Source of all values: a machine-learned model estimating the named method's output, not calculations or measurements. Some random noise has been added.

For Ag(111) in contact with LaOBr(001) (matlockite structure) across an interface containing Cl at 0.88 monolayer coverage (remark: this method failed a lab check: a work of adhesion's change between two substrates), the relaxed work of separation (impurity left on the energetically preferred surface) expected from ML-predicted r2SCAN+rVV10 is about 0.4 J/m².
For reference, the ML-predicted r2SCAN+rVV10 relaxed work of separation (cost per unit area of detaching the film, with the impurity on the more favourable face) for Mo(110) on V-ended SrVO3(001) (cubic perovskite structure) with 10.3 atoms of B per square nanometre trapped beneath the film (remark: this method has passed no lab check, and failed one on pairs that react) is about 2.1 J/m².
The ML-predicted r2SCAN+rVV10 functional places the relaxed work of separation (cost per unit area of detaching the film, with the impurity on the more favourable face) for Os(0001) bonded to Nb2O5(110) (B-type pentoxide structure) with 0.42 ML of H in between (remark: this method failed a lab check: a work of adhesion's change between two substrates) at 1.3 J/m².
System: an overlayer of Sn(100) on Nb2O5(111) (B-type pentoxide structure) with Cl impurities at 6.9e14 cm⁻² at the buried interface (remark: this method failed a lab check: a work of adhesion's change between two substrates); functional: ML-predicted r2SCAN+rVV10; relaxed work of separation: 0.8 J/m².
The value we adopt for the ML-predicted r2SCAN relaxed interfacial work of separation of the Ag(111)-on-tetragonal zirconia-type ZrO2(001) interface carrying 1.2e15 atoms/cm² of C (remark: not checked against measurements) is 0.48 J/m2.
